1. 1L-SnS2 in contact with Tl (0001): ML-r2SCAN+rVV10 unrelaxed W_sep 0.6 J/m2
2. KPbScCl6 in P-31c: ML-r2SCAN+rVV10 average electron effective mass 18 m₀
3. (13-1) HfPt2Ni3 surface in C2/m: ML-r²SCAN surface formation energy 2.1 J/m2
4. BiRuF7 in P212121: ML-r2SCAN+rVV10 estimated bandgap energy 0.8 eV
5. low-temperature Ag7PS6 argyrodite, point defect Cl_S, in the growth that favours it most: ML-r2SCAN with HSE06 band edges (remark: further charges may be stable) formation energy ΔE_f with the Fermi level at the center of the bandgap 0.4 eV
6. Ti8CBi7 in Fm-3m: ML-r²SCAN bulk resistivity at room temperature 143 micro-ohm cm
7. Ag2MgGeO4 in I-4, point defect F_O: ML-HSE (remark: further charges may be stable) (0/-) defect level above the top of the valence band 2.0 eV
8. FeGe on Si(001): ML-r2SCAN with HSE06 band edges (remark: this method failed a lab check) n-type barrier height 0.5 eV
9. (11-20) Ta4PdAuN2 surface in P-3m1: ML-r²SCAN work function 4.1 eV
10. Cr (110) coating on rutile-type GeO2 (110): ML-r2SCAN+rVV10 with HSE06 band edges n-type barrier height 0.7 eV
11. CsMnMo2O8 in Cm: ML-r2SCAN+U bulk modulus B_0 29 GPa
12. (01-11) Ac2SbH3 surface in P-3m1: ML-r²SCAN ionization energy 3.8 eV
13. SrTiO3 (100) (Pm-3m) grown on InSe (0001) (P63/mmc): ML-r2SCAN+rVV10 with HSE06 band edges barrier height for holes going from SrTiO3 to InSe -1.0 eV
14. RbLiNp3Cl13 in P-421m: ML-r2SCAN+rVV10 hole eff. mass 29 m₀
15. Pd, dilute-limit Sn incorporation: ML-r²SCAN solution energy E_sol (elemental solute reference) -2.0 eV
16. AgAu3 in Pm-3m, (111) surface: ML-r²SCAN surface formation energy 0.9 J/m2
17. amorphous Al0.84Ga0.16O1.5: ML-r2SCAN+rVV10 (remark: a learned potential made the glass) density (d) 3.5 g cm⁻³
18. Na2S (111) (Fm-3m) grown on Rb2Te (111) (Fm-3m): ML-r2SCAN+rVV10 with HSE06 band edges barrier height for holes going from Na2S to Rb2Te -0.7 eV
19. amorphous AlSiLaOxNy (Al:Si:La = 53:26:21, O:N = 35:65): ML-r2SCAN+rVV10 (remark: a learned potential made the glass) elastic modulus (E) 153 GPa
20. amorphous Ag64Ge15Sn11Zn10 oxide: ML-r²SCAN (remark: a learned potential made the glass) low-frequency dielectric constant 15
21. (20-1) SiSc surface in C2/m: ML-r2SCAN+rVV10 surface formation energy 1.4 J/m2
22. ScVAl2 in Pmn21: ML-GGA-PBEsol estimated bandgap energy 0.0 eV
23. Ni16TlGe15 in Pm: ML-r²SCAN bulk modulus B_0 141 GPa
24. (010) Sr3Mg3CuAg6F20 surface in Ibam: ML-r2SCAN+D3 surface formation energy 0.6 J/m2
25. KAu2 in Fd-3m: ML-r²SCAN bulk resistivity at room temperature 19 micro-ohm cm
26. In0.875Ga0.125As/GaAs0.8125Sb0.1875 on GaSb(001): ML-HSE06 with spin–orbit coupling (remark: this method failed a lab check) barrier height for electrons going from In0.875Ga0.125As to GaAs0.8125Sb0.1875 0.2 eV
27. amorphous Cr0.14B0.39P0.47: ML-r²SCAN (remark: a learned potential made the glass) energy of formation ΔE_f -0.1 eV per atom
28. W(110) on SnO2(101) (rutile structure): ML-r2SCAN+rVV10 with HSE06 band edges n-type barrier height -0.3 eV
29. LaGaTe2 in P21/m: ML-r2SCAN+rVV10 formation energy per atom -1.3 eV per atom
30. BiNbSe in C2/m, (13-1) surface: ML-RPBE RPBE adsorption energy of OH -0.2 eV
31. (0001) Hf3Zr3Co4Hg3 surface in R3m: ML-RPBE RPBE ΔE_ads(*H) -0.6 eV
32. Rb2PtBr2I2 in Pmm2: ML-r2SCAN+rVV10 estimated bandgap energy 1.6 eV